## BaLa3Cu3Ag (Pmm2)
ML-DFT (r2SCAN) results
bulk modulus: 38.1 GPa

## MgPd (Cmcm), (110) surface
ML-RPBE results
hydrogen adsorption energy calculated with the RPBE functional: -0.17 eV

## InAlN (In fraction 0.125)/In0.25Al0.375Ga0.375P heterojunction on GaN(0001)
ML-HSE06 + spin-orbit coupling results
remark: this method failed a lab check
VBM of In0.125Al0.875N relative to In0.25Al0.375Ga0.375P: -0.85 eV

## K2Mg3SiTe3As5 (R-3)
ML-DFT (r2SCAN) results
bulk modulus: 25.4 GPa

## Li2InBS4 (I-4)
ML-r²SCAN+rVV10 results
formation energy: -1.01 eV/atom

## a-ZrO2 with a Tc3Mo metal gate, interfacial oxygen 4.5 nm⁻²
ML-DFT (r2SCAN) results
remark: a learned potential made the glass; this method failed a lab check
effective work function: 4.47 eV

## 4H SiC(0001)A/orthorhombic Y3TaO7(110)
ML-r²SCAN+rVV10 results
remark: this method failed a lab check
work of separation: 2.87 J/m²

## amorphous Zn80Co20 oxide
ML-r²SCAN+rVV10 results
remark: a learned potential made the glass
dens.: 5.52 g/cc

## CuIn27As27I (R3)
ML-HSEsol results
formation energy: -0.30 eV/atom

## amorphous C70H6Si24 (density 2.288 g/cm³)
ML-r²SCAN+rVV10 results
remark: a learned potential made the glass
energy of formation: 0.47 eV/atom

## RuAl(110)/single-layer h-BN junction
ML-r²SCAN+rVV10 with HSE06 band edges results
remark: this method failed a lab check
Schottky barrier height for electrons: 3.05 eV

## GaTe(0001) surface (R3m)
ML-DFT (r2SCAN) results
ionization energy: 5.15 eV

## amorphous SiO2-TiO2-MgO (molar ratio 77:13:10)
ML-DFT (r2SCAN) results
remark: a learned potential made the glass
ΔE_f: -2.94 eV/atom

## ZnS0.625Se0.125Te0.25/Si0.5Ge0.46875Sn0.03125 heterojunction on InP(001)
ML-HSE06 + spin-orbit coupling results
remark: this method failed a lab check
CBM of Si0.5Ge0.46875Sn0.03125 relative to ZnS0.625Se0.125Te0.25: -0.44 eV

## La2Ni2Br (C2)
ML-DFT (r2SCAN) results
electron-phonon resistivity at 300 K: 174 μΩ·cm

## KAgAc2F8 (Pmmm)
ML-DFT (r2SCAN) results
electron effective mass: 0.64 mₑ

## Ca4SbBr5 (C2/m)
ML-r²SCAN+rVV10 results
m_h*: 0.64 mₑ

## SrAs2O4 (C2/m)
ML-hybrid DFT (HSE06) results
electronic dielectric constant: 3.29

## P63/mmc SrAgP(10-12) on P4mm BaTiO3(100)
ML-r²SCAN+rVV10 with HSE06 band edges results
VBM of SrAgP relative to BaTiO3: 3.49 eV

## K3TlGa2O6 (C2/m)
ML-hybrid DFT (HSE06) results
estimated bandgap energy: 3.28 eV

## VAu2 contact to c-BN(001)
ML-r²SCAN with HSE06 band edges results
remark: this method failed a lab check
Schottky barrier height for electrons: 3.12 eV

## amorphous Al2O3-TiO2 (molar ratio 61.3:38.7)
ML-r²SCAN+rVV10 results
remark: a learned potential made the glass
energy of formation: -3.25 eV/atom

## amorphous Si55Co23B11Al11 oxide
ML-r²SCAN+rVV10 results
remark: a learned potential made the glass
energy of formation: -2.74 eV/atom

## LiLaCuAl (F-43m)
ML-DFT (r2SCAN) results
plasma energy ħω_p: 2.61 eV